{"formula": "AlGaSb (Al fraction 0.125)/InGaP (In fraction 0.75) heterostructure, strained to InP (110)", "xc": "ML-HSE06 with spin–orbit coupling", "remark": "this method failed a lab check", "VBM of Al₀.₁₂₅Ga₀.₈₇₅Sb relative to In₀.₇₅Ga₀.₂₅P [eV]": 1.2}